Predictions of a model fitted to DFT (not calculations)

We ran ML-r²SCAN on the (111) surface plane of copper gallium oxide (Cu5GaO4) (P4/mmm) and found that its OOH adsorption energy (r2SCAN) is 3.48 eV.

We ran ML-HSE on cadmium beryllium telluride (Cd5Be3Te8) (P-4) and found that its formation enthalpy is -0.52 eV atom⁻¹.